Within ML-r²SCAN+rVV10, titanium nitride (100) with a sodium chloride (100) overlayer (remark: this method failed a lab check) is found to have a work of separation of 0.44 J/m².
Within ML-r²SCAN+rVV10 with HSE06 band edges, substitutional Li on the Zn site in In2ZnSe2S2 (P1) (remark: further charges may be stable) is found to have a transition level above valence band (0/-1) of 0.35 eV.
Within ML-r2SCAN, the neutral Pd vacancy in Pd5Li (Cmcm) (Pd-rich) is found to have a defect formation energy of 1.00 eV.
C2FeRh (Fm-3m) was studied in ML-r2SCAN, where its mean linear thermal expansion at 300 K equals 7.5 ppm/K.
Within ML-HSE06+SOC, the InAs0.625P0.1875Sb0.1875–In0.0625Al0.9375As0.4375Sb0.5625 heterointerface, (001) orientation, at the in-plane lattice constant of Hg0.3125Mg0.6875Se (remark: this method failed a lab check) is found to have an electron barrier from the first layer into the second of 1.05 eV.
Within ML-r²SCAN+U and HSE06, Cs2K3OsO6 (C2/m) is found to have an electronic permittivity of 3.81.
The (Sn_Te + Te_Sn) defect complex in SnTe (Fm-3m) (charge: 0) was studied in ML-r²SCAN+rVV10, where its energy to exchange two nearby atoms equals 1.67 eV.
Zn3O2S (P1) was studied in ML-HSE06, where its predicted band gap equals 2.33 eV.
lead(111) bonded to Sr-terminated orthorhombic perovskite-structured strontium hafnate (101) was studied in ML-r²SCAN+rVV10 with HSE06 band edges, where its electron barrier equals 2.82 eV.
ZrFeTe (F-43m) (at 300 K) was studied in ML-r2SCAN, where its isotopically pure lattice thermal conductivity equals 24.8 W/(m K).
the titanium diselenide–1L bismuth selenide interface was studied in ML-r²SCAN+rVV10 with HSE06 band edges (remark: this method failed a lab check), where its electron barrier equals 0.00 eV.
ThHo6Si2 (100) (Immm) was studied in ML-r2SCAN, where its surface energy equals 1.20 J/m2.
Within ML-r2SCAN, NdSi3P5 (P212121) is found to have a static permittivity of 17.4.
Within ML-HSE06+SOC, the GaAsSb (62.5% Sb)–Al0.0625Ga0.9375As0.625Sb0.375 heterointerface, (110) orientation, at the in-plane lattice constant of Ge (remark: this method failed a lab check) is found to have an electron barrier from the first layer into the second of 0.09 eV.
Within ML-r²SCAN+rVV10 with HSE06 band edges, the iridium oxide (110)–1L tin monoxide interface (remark: this method failed a lab check) is found to have an electron barrier of 2.24 eV.
Within ML-r²SCAN with HSE06's shift, amorphous Al82Sr10Zr8 oxynitride with 6% N (remark: a learned potential made the glass; this method failed a lab check) is found to have a predicted Tauc gap of 5.19 eV.
amorphous arsenic-antimony-selenium (5 at.% As, 3 at.% Sb and 92 at.% Se) was studied in ML-HSE06 (remark: a learned potential made the glass), where its predicted gap without tail states equals 2.09 eV.
Within ML-r²SCAN+rVV10, a-W19Si5.2In3.3O72.5 (remark: a learned potential made the glass) is found to have a density of 5.02 g/cm³.
Within ML-HSE06, ZnMg3CO6 (Cmmm) is found to have an electronic permittivity of 3.01.
Ta7Sb2Se (120) (Pmm2) was studied in ML-r2SCAN, where its work function equals 4.03 eV.
Within ML-r2SCAN, BeSiS3 (001) (Pnma) is found to have an ionization energy of 6.55 eV.
TcSc3C4 (P21) was studied in ML-r2SCAN, where its predicted band gap equals 0.00 eV.
tungsten(110) bonded to orthorhombic perovskite-structured yttrium orthoaluminate (010) was studied in ML-r²SCAN+rVV10 with HSE06 band edges, where its electron barrier equals 3.55 eV.
Within ML-r2SCAN, MgInLaO4 (Cm) is found to have an electronic permittivity of 4.07.